Surrogate-model predictions

We ran surrogate hybrid DFT (HSE06) on a beryllium–fluorine defect pair (Be_Al–F_i) in α-Al2O3 (remark: shallow levels aren't counted) and found that its transition level above valence band (0/-1) is 1.93 eV.

When a sodium–fluorine defect pair (Na_Ga–F_i) in zincblende GaAs is calculated with estimated hybrid DFT (HSE06) (remark: shallow levels aren't counted), the transition level above valence band (-1/-2) is 0.78 eV.

When a molybdenum–oxygen defect pair (Mo_Zn–O_i) in zincblende ZnS (F-43m) is calculated with ML-estimated hybrid DFT (HSE06) (remark: shallow levels aren't counted), the transition level above valence band (+2/0) is 0.9 eV.

When an aluminum–rhenium defect pair (AlGa–ReGa) in wurtzite GaN is calculated with ML-hybrid DFT (HSE06) (remark: shallow levels aren't counted), the transition level above valence band (+3/+2) is 0.62 eV.

We ran estimated hybrid DFT (HSE06) on a beryllium–calcium defect pair (BeZr–CaZr) in m-ZrO2 (remark: shallow levels aren't counted) and found that its transition level above valence band (-2/-4) is 2.2 eV.

We ran ML-predicted hybrid DFT (HSE06) on a chlorine–iron defect pair (Cl_i–Fe_i) in zincite (ZnO) (remark: shallow levels aren't counted) and found that its transition level above valence band (+3/+2) is 0.8 eV.

We ran ML-predicted hybrid DFT (HSE06) on a manganese–nitrogen defect pair (Mn_Hf–N_i) in m-HfO2 (remark: shallow levels aren't counted) and found that its transition level above valence band (+2/+1) is 1.41 eV.

When an oxygen–antimony defect pair (OC–SbC) in diamond (C) is calculated with ML-predicted hybrid DFT (HSE06) (remark: shallow levels aren't counted), the transition level above valence band (+1/0) is 2.31 eV.

When a carbon–cobalt defect pair (C_i–Co_i) in cubic BN is calculated with ML-hybrid DFT (HSE06) (remark: shallow levels aren't counted), the transition level above valence band (+1/0) is 3.22 eV.

We ran ML-hybrid DFT (HSE06) on a carbon–silicon defect pair (CLa–SiAl) in rhombohedral LaAlO3 (remark: shallow levels aren't counted) and found that its transition level above valence band (0/-2) is 4.01 eV.

We ran estimated hybrid DFT (HSE06) on Re incorporated on the Sn sublattice adjacent to W incorporated on the Sn sublattice in tetragonal SnO (remark: shallow levels aren't counted) and found that its transition level above valence band (+3/+2) is 0.2 eV.

When an arsenic–oxygen defect pair (As_N–O_i) in β-Si3N4 (P63/m) is calculated with ML-estimated hybrid DFT (HSE06) (remark: shallow levels aren't counted), the transition level above valence band (0/-2) is 3.16 eV.